Neural-network predictions for materials that may not exist (not first-principles results):

We ran ML-r2SCAN+U on ZnB₂O₄ (space group I-4) and found that its average linear thermal expansion coefficient at 300 K is 3.8 ×10⁻⁶ K⁻¹.
We ran ML-r2SCAN, quasi-harmonic to first order on scandium indium telluride (Sc$_2$InTe$_4$) (space group Fd$\bar{3}$m) and found that its mean linear thermal expansion coefficient at 300 K from r2SCAN is 13.2 ×10⁻⁶ K⁻¹.
When yttrium rhodium silicide (YRhSi) (space group Pnma) is calculated with ML-r2SCAN, quasi-harmonic to first order, the mean linear thermal expansion coefficient at 300 K from r2SCAN is 9.7 ×10⁻⁶ K⁻¹.
We ran ML-r2SCAN, quasi-harmonic to first order on strontium lanthanum oxide (SrLa$_2$O$_4$) (space group Pnma) and found that its mean linear thermal expansion coefficient at 300 K from r2SCAN is 13.3 ×10⁻⁶ K⁻¹.
When cadmium bismuth palladium oxide (CdBi$_4$PdO$_{10}$) (space group C2/m) is calculated with ML-r2SCAN, the average linear thermal expansion coefficient at 300 K is 8.7 ×10⁻⁶ K⁻¹.
We ran ML-r2SCAN on holmium aluminum carbide (HoAl$_3$C$_3$) (space group P6$_3$/mmc) and found that its average linear thermal expansion coefficient at 300 K is 7.2 ×10⁻⁶ K⁻¹.
We ran ML-r2SCAN+rVV10, quasi-harmonic to first order on NaAgSeS (space group C2/m) and found that its mean linear thermal expansion coefficient at 300 K from r2SCAN is 25.8 ×10⁻⁶ K⁻¹.
We ran ML-r2SCAN, quasi-harmonic to first order on platinum scandium hydride (Pt$_3$ScH) (space group Pm$\bar{3}$m) and found that its mean linear thermal expansion coefficient at 300 K from r2SCAN is 10.5 ×10⁻⁶ K⁻¹.
When NaTi6ReSb2C4N2 (space group P-4m2) is calculated with ML-r2SCAN, quasi-harmonic to first order, the mean linear thermal expansion coefficient at 300 K from r2SCAN is 8.4 ×10⁻⁶ K⁻¹.
When lithium zirconium oxide (Li$_2$Zr$_4$O$_9$) (space group C2/m) is calculated with ML-r2SCAN, quasi-harmonic to first order, the mean linear thermal expansion coefficient at 300 K from r2SCAN is 7.4 ×10⁻⁶ K⁻¹.
We ran ML-r2SCAN on HgO$_{4}$Sc$_{2}$ (space group Fd-3m) and found that its average linear thermal expansion coefficient at 300 K is 7.0 ×10⁻⁶ K⁻¹.
We ran ML-r2SCAN, quasi-harmonic to first order on CdGa$_{18}$P$_{18}$S (space group P1) and found that its mean linear thermal expansion coefficient at 300 K from r2SCAN is 5.7 ×10⁻⁶ K⁻¹.
When Ti$_6$Cr$_3$Cd$_3$C$_4$N$_8$ (space group R$\bar{3}$m) is calculated with ML-r2SCAN, quasi-harmonic to first order, the mean linear thermal expansion coefficient at 300 K from r2SCAN is 9.0 ×10⁻⁶ K⁻¹.
When magnesium aluminum titanium oxide (MgAl$_2$TiO$_6$) (space group P6$_3$mc) is calculated with ML-r2SCAN, the average linear thermal expansion coefficient at 300 K is 6.6 ×10⁻⁶ K⁻¹.
When Tm$_5$Th$_3$TlFe$_{11}$Co$_6$ (space group I4/mcm) is calculated with ML-r2SCAN, quasi-harmonic to first order, the mean linear thermal expansion coefficient at 300 K from r2SCAN is 11.1 ×10⁻⁶ K⁻¹.
When HoLu$_3$Nb$_4$Cd$_8$O$_{24}$ (space group C2) is calculated with ML-r2SCAN+rVV10, quasi-harmonic to first order, the mean linear thermal expansion coefficient at 300 K from r2SCAN is 6.7 ×10⁻⁶ K⁻¹.
We ran ML-r2SCAN, quasi-harmonic to first order on scandium cobalt telluride (Sc$_7$Co$_2$Te$_2$) (space group Imm2) and found that its mean linear thermal expansion coefficient at 300 K from r2SCAN is 12.5 ×10⁻⁶ K⁻¹.
When Cs$_3$Rb$_3$In$_2$NiS$_7$ (space group I$\bar{4}$) is calculated with ML-r2SCAN+rVV10, quasi-harmonic to first order, the mean linear thermal expansion coefficient at 300 K from r2SCAN is 23.5 ×10⁻⁶ K⁻¹.
When LaNi$_5$As$_3$Ir (space group I$\bar{4}$m2) is calculated with ML-r2SCAN, quasi-harmonic to first order, the mean linear thermal expansion coefficient at 300 K from r2SCAN is 11.9 ×10⁻⁶ K⁻¹.
When Y2Sc6FeNiC10 (space group P4mm) is calculated with ML-r2SCAN, the average linear thermal expansion coefficient at 300 K is 7.7 ×10⁻⁶ K⁻¹.
We ran ML-r2SCAN on yttrium palladium arsenide (YPd$_4$As$_2$) (space group P4$_2$/mnm) and found that its average linear thermal expansion coefficient at 300 K is 13.1 ×10⁻⁶ K⁻¹.
When molybdenum carbide (Mo$_2$C) (space group Pnnm) is calculated with ML-r2SCAN, the average linear thermal expansion coefficient at 300 K is 5.5 ×10⁻⁶ K⁻¹.
When Mn$_8$Ag$_3$P$_8$Au (space group I4/mmm) is calculated with ML-r2SCAN, the average linear thermal expansion coefficient at 300 K is 16.5 ×10⁻⁶ K⁻¹.
When tantalum vanadium sulfide (Ta$_6$V$_3$S$_5$) (space group Aem2) is calculated with ML-r2SCAN+rVV10, quasi-harmonic to first order, the mean linear thermal expansion coefficient at 300 K from r2SCAN is 7.1 ×10⁻⁶ K⁻¹.
When Ge$_2$Pd$_3$O$_{10}$ (space group P$\bar{6}$m2) is calculated with ML-r2SCAN, the average linear thermal expansion coefficient at 300 K is 5.4 ×10⁻⁶ K⁻¹.
We ran ML-r2SCAN on La3BiN4 (space group R-3m) and found that its average linear thermal expansion coefficient at 300 K is 11.3 ×10⁻⁶ K⁻¹.
When intermetallic ThNb$_5$ (space group P6/mmm) is calculated with ML-r2SCAN, quasi-harmonic to first order, the mean linear thermal expansion coefficient at 300 K from r2SCAN is 7.1 ×10⁻⁶ K⁻¹.
When intermetallic Sc$_4$Ir$_7$Rh$_6$ (space group Im$\bar{3}$m) is calculated with ML-r2SCAN, quasi-harmonic to first order, the mean linear thermal expansion coefficient at 300 K from r2SCAN is 8.4 ×10⁻⁶ K⁻¹.
We ran ML-r2SCAN, quasi-harmonic to first order on hafnium titanium nitride (HfTi$_2$N$_4$) (space group Fd$\bar{3}$m) and found that its mean linear thermal expansion coefficient at 300 K from r2SCAN is 8.4 ×10⁻⁶ K⁻¹.
When Sr6CaY12Rh6O2 (space group P21/c) is calculated with ML-r2SCAN, quasi-harmonic to first order, the mean linear thermal expansion coefficient at 300 K from r2SCAN is 11.7 ×10⁻⁶ K⁻¹.
When tantalum chromium indium silicide (Ta$_5$Cr$_{10}$In$_3$Si$_6$) (space group P4/mmm) is calculated with ML-r2SCAN, quasi-harmonic to first order, the mean linear thermal expansion coefficient at 300 K from r2SCAN is 9.2 ×10⁻⁶ K⁻¹.
We ran ML-r2SCAN, quasi-harmonic to first order on scandium thorium nitride (Sc$_2$ThN$_3$) (space group P$\bar{3}$m1) and found that its mean linear thermal expansion coefficient at 300 K from r2SCAN is 8.2 ×10⁻⁶ K⁻¹.